| Crystal | Symmetry | System | Functional | Remark | Acceptor level (0/-) below Ec [eV] |
|---|---|---|---|---|---|
| CdGaON | Pca21 | carbon substituting for nitrogen (CN) | ML-HSE06 | further charges may be stable | 0.4 |
| Sr3GeO5 | P4/ncc | nitrogen substituting for oxygen (NO) | ML-r2SCAN with HSE06 band edges | further charges may be stable | 3.2 |
| Sr3AlSb3 | Cmce | lithium substituting for strontium (LiSr) | ML-r2SCAN+rVV10 with HSE06 band edges | further charges may be stable | 1.0 |
| Cu2CdGeTe2S2 | C2 | molybdenum substituting for germanium (MoGe) | ML-r2SCAN with HSE06 band edges | further charges may be stable | 0.1 |
| ZnWN2 | P63/mmc | C on N's site | ML-r2SCAN with HSE06 band edges | further charges may be stable | 0.9 |
| YAgTe2 | P-421m | N on Te's site | ML-r2SCAN+rVV10 with HSE06 band edges | further charges may be stable | 1.4 |
| ZnP2 (zinc diphosphide) | P21/c | gallium substituting for phosphorus (GaP) | ML-r2SCAN with HSE06 band edges | further charges may be stable | 0.6 |
| AgCuSiSe3 | Cc | Cu vacancy | ML-HSE06 | further charges may be stable | 1.3 |
| BaPt2S3 | P41212 | indium substituting for platinum (InPt) | ML-HSE06 | further charges may be stable | 0.8 |
| Mg3Sc2GeS4 | I41cd | sulfur vacancy defect (VS) | ML-DD-RSH-CAM | further charges may be stable | 0.1 |
| GaP | F-43m | Se on P's site | ML-DD-RSH-CAM | further charges may be stable | 0.0 |
| ScSbO4 | P2/c | antimony on the scandium site (SbSc) | ML-DD-RSH-CAM | further charges may be stable | 0.7 |
| Ag4As2S7 | C2/c | silver vacancy defect (VAg) | ML-r2SCAN with HSE06 band edges | further charges may be stable | 1.8 |
| Tl2Al2SeS3 | C2 | thallium on the aluminum site (TlAl) | ML-r2SCAN with HSE06 band edges | further charges may be stable | 1.3 |
| SrTaF7 | Pa-3 | F vacancy | ML-DD-RSH-CAM | further charges may be stable | 1.1 |
| MgWON2 | P1 | Li on Mg's site | ML-r2SCAN with HSE06 band edges | further charges may be stable | 1.9 |
| LaAlO3 | Pnma | N on O's site | ML-r2SCAN with HSE06 band edges | further charges may be stable | 3.6 |
| K2Zr(SeO3)2F2 | Cmce | carbon substituting for oxygen (CO) | ML-r2SCAN with HSE06 band edges | further charges may be stable | 2.0 |
| Li2GaBS4 | I-4 | lithium vacancy defect (VLi) | ML-DD-RSH-CAM | further charges may be stable | 3.6 |
| RaPd2SnS4 | P3121 | palladium on the radium site (PdRa) | ML-r2SCAN with HSE06 band edges | further charges may be stable | 0.7 |
| BiSbTe3 | R3m | fluorine substituting for tellurium (FTe) | ML-r2SCAN with HSE06 band edges | further charges may be stable | 0.1 |
| Mg3P2O8 | R-3m | oxygen interstitial (O_{i}) | ML-r2SCAN with HSE06 band edges | further charges may be stable | 3.7 |
| SrS3 | P-421m | As on S's site | ML-DD-RSH-CAM | further charges may be stable | 1.5 |
| Sc4C3 | I-43d | zirconium substituting for scandium (ZrSc) | ML-r2SCAN with HSE06 band edges | further charges may be stable | 0.0 |
| KSb | P21/c | O on Sb's site | ML-r2SCAN+rVV10 with HSE06 band edges | further charges may be stable | 0.6 |
| InSbTe | Cm | antimony vacancy defect (VSb) | ML-DD-RSH-CAM | further charges may be stable | 0.7 |
| La2CuScTe5 | Cmc21 | copper vacancy defect (VCu) | ML-r2SCAN+rVV10 with HSE06 band edges | further charges may be stable | 0.6 |
| CdBe3Te4 | I-42m | Cd vacancy | ML-r2SCAN+rVV10 with HSE06 band edges | further charges may be stable | 2.4 |
| YPO4 (yttrium orthophosphate) | I41/amd | barium substituting for yttrium (BaY) | ML-HSE06 | further charges may be stable | 6.8 |
| HfO2 (hafnia) | Pbca | niobium substituting for hafnium (NbHf) | ML-r2SCAN with HSE06 band edges | further charges may be stable | 1.6 |
| Ba3B2S6 | C2/c | sulfur vacancy defect (VS) | ML-DD-RSH-CAM | further charges may be stable | 0.3 |
| CuInS2 (copper indium sulfide) | P-4m2 | magnesium substituting for indium (MgIn) | ML-r2SCAN with HSE06 band edges | further charges may be stable | 1.1 |